* LiNiTaO$_4$ (space group P4$_3$22, no. 95), (110)-oriented surface: ML-r2SCAN+U E$_{vac}$ − E$_{VBM}$ 5.98 eV
* HgZn$_3$S$_4$ (space group Pmn2$_1$, no. 31), (120)-oriented surface: ML-r2SCAN+rVV10 E$_{vac}$ − E$_{VBM}$ 6.15 eV
* CsRbZrTe$_2$Se (space group P2$_1$/c, no. 14), (100)-oriented surface: ML-DFT-r2SCAN E$_{vac}$ − E$_{VBM}$ 3.50 eV
* TaAsO$_4$ (space group P-1, no. 2), (101)-oriented surface: ML-DFT-r2SCAN E$_{vac}$ − E$_{VBM}$ 6.98 eV
* Mg$_4$RuO$_5$ (space group C2/m, no. 12), (511)-oriented surface: ML-DFT-r2SCAN E$_{vac}$ − E$_{VBM}$ 3.11 eV
* CdZn$_4$Te$_5$ (space group P3m1, no. 156), (11-20)-oriented surface: ML-DFT-r2SCAN E$_{vac}$ − E$_{VBM}$ 5.45 eV
* Tl$_2$Te$_3$O$_7$ (space group P-1, no. 2), (01-2)-oriented surface: ML-DFT-r2SCAN E$_{vac}$ − E$_{VBM}$ 5.80 eV
* Na$_2$Sc$_4$O$_7$ (space group C2/m, no. 12), (100)-oriented surface: ML-r2SCAN+rVV10 E$_{vac}$ − E$_{VBM}$ 5.27 eV
* Mg$_2$InGa$_2$SiN$_5$ (space group P-4, no. 81), (100)-oriented surface: ML-r2SCAN+rVV10 E$_{vac}$ − E$_{VBM}$ 4.40 eV
* FeTiO3 (space group R-3), (0001) surface: ML-DFT-r2SCAN E$_{vac}$ − E$_{VBM}$ 3.76 eV
* LaCuSe$_2$ (space group P2$_1$/c, no. 14), (102)-oriented surface: ML-DFT-r2SCAN E$_{vac}$ − E$_{VBM}$ 4.72 eV
* LaY3Mg9Cd3As12 (space group Pnma), (111) surface: ML-DFT-r2SCAN E$_{vac}$ − E$_{VBM}$ 4.23 eV
* Gd$_2$WO$_6$ (space group P2/c, no. 13), (100)-oriented surface: ML-r2SCAN+U E$_{vac}$ − E$_{VBM}$ 6.30 eV
* BiMnPO$_5$ (space group P-1, no. 2), (100)-oriented surface: ML-r2SCAN+U E$_{vac}$ − E$_{VBM}$ 5.02 eV
* YCdP2Se6 (space group P-1), (1-10) surface: ML-r2SCAN+rVV10 E$_{vac}$ − E$_{VBM}$ 5.78 eV
* LuCuSe$_2$ (space group P3m1, no. 156), (0001)-oriented surface: ML-r2SCAN+rVV10 E$_{vac}$ − E$_{VBM}$ 5.16 eV
* MgAl$_2$Nb$_4$O$_{10}$ (space group Pnnm, no. 58), (010)-oriented surface: ML-DFT-r2SCAN E$_{vac}$ − E$_{VBM}$ 2.89 eV
* PbTiO4 (space group I41/a), (211) surface: ML-r2SCAN+rVV10 E$_{vac}$ − E$_{VBM}$ 7.38 eV
* Rb$_2$SnI$_6$ (space group Fm-3m, no. 225), (211)-oriented surface: ML-DFT-r2SCAN E$_{vac}$ − E$_{VBM}$ 6.15 eV
* RhSnTe (space group P21/c), (100) surface: ML-r2SCAN+rVV10 E$_{vac}$ − E$_{VBM}$ 5.07 eV
* CdZn$_4$S$_5$ (space group C222$_1$, no. 20), (310)-oriented surface: ML-DFT-r2SCAN E$_{vac}$ − E$_{VBM}$ 6.32 eV
* MgNbO$_4$ (space group P2/c, no. 13), (11-1)-oriented surface: ML-DFT-r2SCAN E$_{vac}$ − E$_{VBM}$ 7.16 eV
* Bi$_{23}$RuO$_{37}$ (space group P1, no. 1), (111)-oriented surface: ML-DFT-r2SCAN E$_{vac}$ − E$_{VBM}$ 4.45 eV
* SrSe (space group Fm-3m), (100) surface: ML-DFT-r2SCAN E$_{vac}$ − E$_{VBM}$ 4.75 eV
* Na$_3$TbSe$_3$ (space group R-3, no. 148), (0001)-oriented surface: ML-DFT-r2SCAN (remark: 4f levels left out) E$_{vac}$ − E$_{VBM}$ 3.86 eV
* Ba$_2$CdBiSb (space group Cmc2$_1$, no. 36), (130)-oriented surface: ML-r2SCAN+rVV10 E$_{vac}$ − E$_{VBM}$ 3.29 eV
* Na4SiS4 (space group P-43m), (110) surface: ML-DFT-r2SCAN E$_{vac}$ − E$_{VBM}$ 4.15 eV
* Ca3Mo2O7 (space group Cmc21), (010) surface: ML-DFT-r2SCAN E$_{vac}$ − E$_{VBM}$ 3.07 eV
* Na3Mg4SbO8 (space group P21), (10-1) surface: ML-r2SCAN+U E$_{vac}$ − E$_{VBM}$ 4.99 eV
* La$_3$Ag$_3$Ge$_2$As$_4$C$_6$O$_{32}$ (space group P-1, no. 2), (102)-oriented surface: ML-DFT-r2SCAN E$_{vac}$ − E$_{VBM}$ 5.93 eV
* RaSn$_3$O$_4$ (space group I4$_1$/amd, no. 141), (103)-oriented surface: ML-DFT-r2SCAN E$_{vac}$ − E$_{VBM}$ 4.23 eV
* Al2Ga13RhO24 (space group P-1), (111) surface: ML-DFT-r2SCAN E$_{vac}$ − E$_{VBM}$ 5.88 eV